| compound | symmetry | method | ρλ product along the best axis [×10⁻¹⁶ Ω m²] |
|---|---|---|---|
| Ca8Au2Ga | Cm | ML-r²SCAN | 30.7 |